Estimates, from a fitted model

Columns: ML-estimated fundamental band gap [eV]; ML-estimated melting point [K]; ML-estimated highest phonon frequency [meV]
LiH2BrO3 4.69 480 258
Zn0.989Ag0.011Te 2.25 1500 22.6
Na(SnS2)2 1.72 940 41.4
K3Sb0.95As0.05 1.05 1100 17.6
Cd3In6GeSe13 1.70 1200 30.6
BNH2F2 8.32 350 375
Nb2O16S3Sr2 3.65 1200 160
Sr0.03La0.97BrO 5.40 1700 55.6
SnW2O6 1.71 1400 105
YTmSe3 1.76 1800 27.1
Ca2BCl0.95Br0.05O3 6.24 1700 177
Ge0.13Pd0.87S 0.90 1200 50.4
Si4Ru 0.65 1500 58.4
AsCsSe4 1.81 700 38.5
Cs0.85Tl0.15BiSe2 0.89 1100 22.0
Cd3Se1.8S0.2IBr 2.34 1000 34.0